Values estimated by a neural network for possibly hypothetical materials (not simulated directly).

formula & symmetry & case & method & result \\
\hline
CaMgRh₂O₅ & C2/m & for T = 300 K & ML-r2SCAN & monoisotopic lattice thermal conductivity 9.2 W/m·K \\
LuPdO₂ & R-3m & - & ML-r2SCAN & direction-averaged phonon thermal conductivity of the isotopically pure crystal at 300 K from the Boltzmann transport equation with r2SCAN 15.5 W/m·K \\
Fr₃Rb₆Tl₃Re₁₂Te₂₉Se & R3 & temperature: 300 & ML-r2SCAN+rVV10 & direction-averaged phonon thermal conductivity of the isotopically pure crystal at 300 K from the Boltzmann transport equation with r2SCAN 0.240 W/m·K \\
Ho₃BeCrS₇ & P6₃ & for T = 300 K & ML-r2SCAN & monoisotopic lattice thermal conductivity 2.15 W/m·K \\
GaLu₃As₄ & I-42m & temperature: 300 & ML-r2SCAN & direction-averaged phonon thermal conductivity of the isotopically pure crystal at 300 K from the Boltzmann transport equation with r2SCAN 6.0 W/m·K \\
Y₂Be₂SnO₇ & P-42₁m & for T = 300 K & ML-r2SCAN & monoisotopic lattice thermal conductivity 3.6 W/m·K \\
Nd₂Pt₂Se₇ & P-1 & for T = 300 K & ML-r2SCAN & monoisotopic lattice thermal conductivity 2.06 W/m·K \\
Ge₄SbTe₃AsSe₅ & R3 & temperature: 300 & ML-r2SCAN+rVV10 & direction-averaged phonon thermal conductivity of the isotopically pure crystal at 300 K from the Boltzmann transport equation with r2SCAN 0.69 W/m·K \\
ordered Mg₀.₅Cd₀.₅Te₀.₅S₀.₅ & R-3m & - & ML-r2SCAN & direction-averaged phonon thermal conductivity of the isotopically pure crystal at 300 K from the Boltzmann transport equation with r2SCAN 1.93 W/m·K \\
MgZn₂O₃ & Cc & - & ML-r2SCAN+rVV10 & direction-averaged phonon thermal conductivity of the isotopically pure crystal at 300 K from the Boltzmann transport equation with r2SCAN 27.2 W/m·K \\
Sr₂YBiSe₅ & Cmc2₁ & for T = 300 K & ML-r2SCAN+rVV10 & monoisotopic lattice thermal conductivity 1.30 W/m·K \\
GaAgSn₁₂TeS₁₆ & P-1 & - & ML-r2SCAN & direction-averaged phonon thermal conductivity of the isotopically pure crystal at 300 K from the Boltzmann transport equation with r2SCAN 0.72 W/m·K \\
RbHg2O2 & P-1 & at 300 K & ML-r2SCAN & monoisotopic lattice thermal conductivity 1.21 W/m·K \\
Rb₂Rh₂US₆ & C2/m & for T = 300 K & ML-r2SCAN+rVV10 & monoisotopic lattice thermal conductivity 2.97 W/m·K \\
Cd5Te4S & P3m1 & - & ML-r2SCAN+rVV10 & direction-averaged phonon thermal conductivity of the isotopically pure crystal at 300 K from the Boltzmann transport equation with r2SCAN 2.61 W/m·K \\
CaAl5SiSnO14 & P1 & at 300 K & ML-r2SCAN & monoisotopic lattice thermal conductivity 6.0 W/m·K \\